ML estimates:

* NdY3Sc2B2O12 in C2/c: ML-r2SCAN (remark: without LO-TO splitting) highest phonon wavenumber at q = 0 (without LO–TO splitting) 1081 cm^-1
* HfMnSi2 in Pbam, Mn–Si exchange defect, charge: 0: ML-r2SCAN formation energy of a pair of neighbouring anti-site defects 2.13 eV
* Cu with Tl in solid solution (700 K): ML-r2SCAN Gibbs free energy of grain boundary segregation -0.73 eV
* CrLi10O18SZn7 in P-1: ML-r2SCAN conduction-band effective mass 12.9 m₀
* amorphous SiO2/HfO2 with an oxide layer of 75% Ca and 25% Gd: ML-r2SCAN (remark: a learned potential made the glass; this method failed a lab check; the HfO2 is largely crystalline) change in threshold voltage -0.781 V
* AsInSe3Zn in Pmn21, indium on the arsenic site: ML-HSE06 (remark: further charges may be stable) (1+/0) defect level above the top of the valence band 0.34 eV
* KTe5 in Cmcm: ML-r2SCAN+rVV10 formation energy per atom -0.29 eV per atom
* B2BeO4(1 0 0) surface in P21/c: ML-r2SCAN+U surface energy σ 1.03 J/m2
* Ce5Ir3 in P63/mcm, neutral iridium-site vacancy, Ir-rich conditions: ML-r2SCAN E_f 2.49 eV
* BiGaO3 in Pbcm: ML-r2SCAN+U bulk modulus 99 GPa
* BaPr2GdSn3RhO10 in P321: ML-r2SCAN, quasi-harmonic to first order αV/3 at 300 K (r2SCAN) 8.7 ppm/°C
* Hf in P63/mmc, dilute As solute: ML-r2SCAN impurity solution energy relative to its pure element -0.75 eV